SiN0.493 glass (density 2.604 g/cm³) / ML-r²SCAN+rVV10 (remark: a learned potential made the glass) / E_form -0.4 eV atom⁻¹
P–Al–Ta–O glass (22 at.% P, 3.9 at.% Al, 3.9 at.% Ta and 70.3 at.% O) / ML-r²SCAN+rVV10 (remark: a learned potential made the glass) / E_form -2.5 eV atom⁻¹
Al–Sc–O–N glass (23.2 at.% Al, 22.3 at.% Sc, 27.3 at.% O and 27.3 at.% N) / ML-r²SCAN+rVV10 (remark: a learned potential made the glass) / E_form -2.5 eV atom⁻¹
Te–W–Nb–O glass (19.8 at.% Te, 6.4 at.% W, 4.3 at.% Nb and 69.5 at.% O) / ML-r²SCAN+rVV10 (remark: a learned potential made the glass) / E_form -1.6 eV atom⁻¹